the interface between crystalline Os and a-HfSiO4 was studied in ML-DFT-r2SCAN (remark: a learned potential made the glass; this method failed a lab check), where its effective work function equals 4.95 eV.